Q: What does ML-r2SCAN+rVV10 with HSE06 band edges give for C2/m NbTe2(10-1) on Pnma TlAgTe(100) (remark: this method failed a lab check)?
A: The n-type Schottky barrier is 0.8 eV.

Q: What does ML-r2SCAN+rVV10 with HSE06 band edges give for an oP₁₀-CrB₄ (101)/tetragonal InGaP₂ (100) [zincblende (110)] Schottky contact (remark: this method failed a lab check)?
A: The n-type Schottky barrier is 0.6 eV.

Q: What does ML-r2SCAN+rVV10 with HSE06 band edges give for a cubic lanthanum (111)/cubic zirconia (111) Schottky contact (remark: this method failed a lab check)?
A: The n-type Schottky barrier is 0.6 eV.

Q: What does ML-r2SCAN+rVV10 with HSE06 band edges give for Pnma TiSi(210) on P42/mnm MgSb2O6(100) (remark: this method failed a lab check)?
A: The n-type Schottky barrier is -0.2 eV.

Task: estimate the ML-r2SCAN+rVV10 with HSE06 band edges result for a face-centered cubic silver (111)/tetragonal mercuric iodide (001) Schottky contact (remark: this method failed a lab check).
Answer: n-type Schottky barrier 0.0 eV

Q: What does ML-r2SCAN+rVV10 with HSE06 band edges give for an orthorhombic V₃B₄ (001)/stannite silver zinc tin sulfide (001) Schottky contact (remark: this method failed a lab check)?
A: The n-type Schottky barrier is 0.3 eV.

Task: estimate the ML-r2SCAN+rVV10 with HSE06 band edges result for Fm-3m Cu(110) on I-42d ZnSnSb2(100) (remark: this method failed a lab check).
Answer: n-type Schottky barrier 0.4 eV

Task: estimate the ML-r2SCAN+rVV10 with HSE06 band edges result for a tetragonal titanium aluminide (110)/rhombohedral sodium bifluoride (112̄0) Schottky contact (remark: this method failed a lab check).
Answer: n-type Schottky barrier 1.8 eV

Task: estimate the ML-r2SCAN+rVV10 with HSE06 band edges result for a L21 Co₂FeSi (110)/loellingite iron diarsenide (010) Schottky contact (remark: this method failed a lab check).
Answer: n-type Schottky barrier 0.3 eV

Task: estimate the ML-r2SCAN+rVV10 with HSE06 band edges result for a cubic scandium monoselenide (100)/tetragonal calcium hydride iodide (001) Schottky contact (remark: this method failed a lab check).
Answer: n-type Schottky barrier 0.3 eV

Task: estimate the ML-r2SCAN+rVV10 with HSE06 band edges result for a cubic dititanium carbide (100)/orthorhombic antimony selenide (100) Schottky contact (remark: this method failed a lab check).
Answer: n-type Schottky barrier 0.5 eV

Q: What does ML-r2SCAN+rVV10 with HSE06 band edges give for an orthorhombic scandium digermanide (021)/monoclinic scandium niobate (110) Schottky contact (remark: this method failed a lab check)?
A: The n-type Schottky barrier is 0.9 eV.

Task: estimate the ML-r2SCAN+rVV10 with HSE06 band edges result for an AlB2-type yttrium disilicide (101̄0)/orthorhombic Bi₂TeO₆ (110) Schottky contact (remark: this method failed a lab check).
Answer: n-type Schottky barrier 0.0 eV

Q: What does ML-r2SCAN+rVV10 with HSE06 band edges give for a tetragonal tantalum arsenide (101)/tetragonal palladium(II) selenide (001) Schottky contact (remark: this method failed a lab check)?
A: The n-type Schottky barrier is 0.2 eV.

Q: What does ML-r2SCAN+rVV10 with HSE06 band edges give for an orthorhombic Ru₄Si₃ (010)/C-type gadolinium oxide (110) Schottky contact (remark: this method failed a lab check; 4f levels left out)?
A: The n-type Schottky barrier is 1.9 eV.

Q: What does ML-r2SCAN+rVV10 with HSE06 band edges give for a hexagonal titanium (0001)/orthorhombic barium titanate (100) Schottky contact (remark: this method failed a lab check)?
A: The n-type Schottky barrier is 0.2 eV.

Q: What does ML-r2SCAN+rVV10 with HSE06 band edges give for a hexagonal tantalum diboride (0001)/orthorhombic zinc germanium nitride (010) Schottky contact (remark: this method failed a lab check)?
A: The n-type Schottky barrier is 0.7 eV.

Task: estimate the ML-r2SCAN+rVV10 with HSE06 band edges result for Cmcm TiSi2(001) on F-43m ZnTe(110) (remark: this method failed a lab check).
Answer: n-type Schottky barrier 1.0 eV

Task: estimate the ML-r2SCAN+rVV10 with HSE06 band edges result for an orthorhombic V₂B₃ (010)/rhombohedral KPrS₂ (0001) Schottky contact (remark: this method failed a lab check; 4f levels left out).
Answer: n-type Schottky barrier 1.7 eV

Q: What does ML-r2SCAN+rVV10 with HSE06 band edges give for an orthorhombic BaPd (010)/cubic barium telluride (100) Schottky contact (remark: this method failed a lab check)?
A: The n-type Schottky barrier is 0.1 eV.

Q: What does ML-r2SCAN+rVV10 with HSE06 band edges give for Fm-3m Au(100) on P42/mnm GeO2(110) (remark: this method failed a lab check)?
A: The n-type Schottky barrier is 0.2 eV.

Q: What does ML-r2SCAN+rVV10 with HSE06 band edges give for a cubic Ni₃Ge (111)/tetragonal barium molybdate (101) Schottky contact (remark: this method failed a lab check)?
A: The n-type Schottky barrier is 1.6 eV.

Q: What does ML-r2SCAN+rVV10 with HSE06 band edges give for a hexagonal hafnium (0001)/cubic calcium oxide (100) Schottky contact, lattice match 2 (remark: this method failed a lab check)?
A: The n-type Schottky barrier is 1.0 eV.

Q: What does ML-r2SCAN+rVV10 with HSE06 band edges give for a cubic Co₂MnSi (110)/scheelite-type hafnium germanate (103) Schottky contact (remark: this method failed a lab check)?
A: The n-type Schottky barrier is 2.7 eV.